Machine-learning estimates for known or invented materials:

Calculations on amorphous Cu42Al36Si22 with ML-r2SCAN (remark: a learned potential made the glass; the modulus is about 15% above a fully relaxed glass's) yield an E of 113 GPa.

Calculations on Si0.44Ba0.29P0.27O1.845 glass with ML-r²SCAN+rVV10 (remark: a learned potential made the glass) yield an E of 46.3 GPa.

With ML-r²SCAN+rVV10, we obtain for amorphous Zr61B26Nb13 oxynitride with 45% N (remark: a learned potential made the glass) an E of 135 GPa.

Calculations on Si0.58Al0.26B0.16O1.79 glass with ML-r²SCAN+rVV10 (remark: a learned potential made the glass) yield an E of 66 GPa.

With ML-r²SCAN+rVV10, we obtain for Mg0.51Si0.49 glass (density 2.519 g/cm³) (remark: a learned potential made the glass) an E of 82 GPa.

With ML-r²SCAN+rVV10, we obtain for Ga0.58Y0.3Sc0.12O1.5 glass (remark: a learned potential made the glass) an E of 112 GPa.

Calculations on Ti0.4Lu0.29Nb0.17Ge0.14O1.94 glass with ML-r²SCAN+rVV10 (remark: a learned potential made the glass) yield an E of 104 GPa.

With ML-r²SCAN+rVV10, we obtain for P0.7Te0.18Ti0.12O2.35 glass (remark: a learned potential made the glass) an E of 57 GPa.

With ML-r²SCAN+rVV10, we obtain for Sn0.55In0.23Si0.12Ga0.1O1.835 glass (remark: a learned potential made the glass) an E of 115 GPa.

Calculations on amorphous In89Ge7Ga4 oxide with ML-r²SCAN+rVV10 (remark: a learned potential made the glass) yield an E of 107 GPa.

Calculations on Co0.48Fe0.28Zr0.12Si0.12 glass with ML-r2SCAN (remark: a learned potential made the glass; the modulus is about 15% above a fully relaxed glass's) yield an E of 149 GPa.

Calculations on Y0.06Ge0.48Se0.05S0.41 glass with ML-r²SCAN+rVV10 (remark: a learned potential made the glass) yield an E of 41.2 GPa.